{"compound": "F6 K1 Na1 Si1", "space_group": "Pnma", "method": "ML-r²SCAN+rVV10", "vibrational contribution to the free energy at 1000 K [meV per atom]": -259}
{"compound": "Mg2 O13 Sr2 W3", "space_group": "C2", "method": "ML-r2SCAN", "vibrational contribution to the free energy at 1000 K [meV per atom]": -223}
{"compound": "In3 Nd1 S6", "space_group": "P2₁/m", "method": "ML-r2SCAN", "vibrational contribution to the free energy at 1000 K [meV per atom]": -383}
{"compound": "Ti3Ge", "space_group": "Pm-3n", "method": "ML-r2SCAN", "vibrational contribution to the free energy at 1000 K [meV per atom]": -352}
{"compound": "As2 Cr1 Mn1 O8", "space_group": "P2₁/m", "method": "ML-r²SCAN+U", "vibrational contribution to the free energy at 1000 K [meV per atom]": -171}
{"compound": "Bi2 Mn2 Sr1", "space_group": "P3̄m1", "method": "ML-r²SCAN+rVV10", "vibrational contribution to the free energy at 1000 K [meV per atom]": -511}
{"compound": "Ge1 Rh2 S4", "space_group": "Pnma", "method": "ML-r2SCAN", "vibrational contribution to the free energy at 1000 K [meV per atom]": -296}
{"compound": "La1 Pd2 Ta1", "space_group": "Fm3̄m", "method": "ML-r2SCAN", "vibrational contribution to the free energy at 1000 K [meV per atom]": -532}
{"compound": "Nb2 O5", "space_group": "Pmmn", "method": "ML-r²SCAN+U+rVV10", "vibrational contribution to the free energy at 1000 K [meV per atom]": -206}
{"compound": "Ba3 F4 O16 Sr9 Y4", "space_group": "P422", "method": "ML-r2SCAN", "vibrational contribution to the free energy at 1000 K [meV per atom]": -317}
{"compound": "Cl1 Ga4 I3 S1", "space_group": "Pnnm", "method": "ML-r²SCAN+rVV10", "vibrational contribution to the free energy at 1000 K [meV per atom]": -487}
{"compound": "CuAlSbO6", "space_group": "P42nm", "method": "ML-r²SCAN+U", "vibrational contribution to the free energy at 1000 K [meV per atom]": -155}
{"compound": "Au1 Bi1 Cl1 O5 Rb5", "space_group": "P2₁", "method": "ML-r2SCAN", "vibrational contribution to the free energy at 1000 K [meV per atom]": -426}
{"compound": "Ce1 Cs1 La2 S9 Sb2 Sn1", "space_group": "Cmcm", "method": "ML-r2SCAN", "vibrational contribution to the free energy at 1000 K [meV per atom]": -431}
{"compound": "TiV(PO4)3", "space_group": "R3c", "method": "ML-r2SCAN", "vibrational contribution to the free energy at 1000 K [meV per atom]": -138}
{"compound": "F2 Ir1 Rh1 S1 Se1", "space_group": "P1", "method": "ML-r²SCAN+rVV10", "vibrational contribution to the free energy at 1000 K [meV per atom]": -299}
{"compound": "Sr3ScN3", "space_group": "P-1", "method": "ML-r2SCAN", "vibrational contribution to the free energy at 1000 K [meV per atom]": -309}
{"compound": "O4 Sn1 Ti1", "space_group": "I4₁md", "method": "ML-r2SCAN", "vibrational contribution to the free energy at 1000 K [meV per atom]": -195}
{"compound": "La3 Nd1 O6", "space_group": "Cmc2₁", "method": "ML-r²SCAN+U", "vibrational contribution to the free energy at 1000 K [meV per atom]": -298}
{"compound": "Lu6Ti9MnN20O2", "space_group": "P-43n", "method": "ML-r2SCAN", "vibrational contribution to the free energy at 1000 K [meV per atom]": -196}
{"compound": "Cr7 Mn1", "space_group": "R3̄m", "method": "ML-r2SCAN", "vibrational contribution to the free energy at 1000 K [meV per atom]": -313}
{"compound": "F5 Sc1 Zn1", "space_group": "C2/c", "method": "ML-r²SCAN+U", "vibrational contribution to the free energy at 1000 K [meV per atom]": -289}
{"compound": "Cd1 Mg8 O48 Sr7 Ti16", "space_group": "P3m1", "method": "ML-r2SCAN", "vibrational contribution to the free energy at 1000 K [meV per atom]": -202}
{"compound": "Cs2 S2", "space_group": "Immm", "method": "ML-r²SCAN+rVV10", "vibrational contribution to the free energy at 1000 K [meV per atom]": -541}
{"compound": "K1 O5 Sc3", "space_group": "Pnma", "method": "ML-r²SCAN+rVV10", "vibrational contribution to the free energy at 1000 K [meV per atom]": -219}
{"compound": "NaZnSnO3(OH)", "space_group": "P212121", "method": "ML-r2SCAN", "vibrational contribution to the free energy at 1000 K [meV per atom]": -177}
{"compound": "DyS", "space_group": "Fm-3m", "method": "ML-r²SCAN+rVV10", "vibrational contribution to the free energy at 1000 K [meV per atom]": -389}
{"compound": "Cu1 Hf2 S4", "space_group": "Cm", "method": "ML-r2SCAN", "vibrational contribution to the free energy at 1000 K [meV per atom]": -356}
{"compound": "K1 Na1 Te1", "space_group": "Pnma", "method": "ML-r²SCAN+rVV10", "vibrational contribution to the free energy at 1000 K [meV per atom]": -501}
{"compound": "Ge1 O1 S1", "space_group": "I2₁3", "method": "ML-r2SCAN", "vibrational contribution to the free energy at 1000 K [meV per atom]": -275}
{"compound": "O4 Tl2 Y1", "space_group": "C2/c", "method": "ML-r2SCAN", "vibrational contribution to the free energy at 1000 K [meV per atom]": -319}
{"compound": "Sb2SCl2O5", "space_group": "P63mc", "method": "ML-r²SCAN+rVV10", "vibrational contribution to the free energy at 1000 K [meV per atom]": -296}